R-3m RbTmS2(0001)/I-42m Ag2BaGeS4(100) interface
functional: ML-r2SCAN+rVV10
remark: this method failed a lab check
work of separation: 0.23 J/m²

MnTePdSe3O3 [P-31m]
functional: ML-r2SCAN+U
shear modulus: 23.1 GPa

LiCuAl2S4 [I-4], Cu_i, under the most favorable growth conditions for the defect
functional: ML-r2SCAN+rVV10 with HSE06 band edges
remark: further charges may be stable
formation energy with Fermi level in mid gap: 1.62 eV

a-Si0.7Pr0.3O1.85/GaN heterojunction
functional: ML-r2SCAN with hybrid band edges
remark: a learned potential made the glass; this method failed a lab check; 4f levels left out
electron barrier: 3.19 eV